Estimates from a network trained on simulations for materials that may not exist

1. WP2 on AlGaN2(000-1): ML-r2SCAN meta-GGA interface energy 2.08 J/m²
2. CaI2·8H2O (P-1): ML-r2SCAN meta-GGA mean electron effective mass 0.43 electron masses
3. RbPb$_{2}$LaSe$_{4}$ (#10): ML-r2SCAN+rVV10 hole mass 0.53 m_e
4. Fe$_{5}$RhTe$_{2}$ (#160): ML-r2SCAN meta-GGA estimated band gap 0.00 eV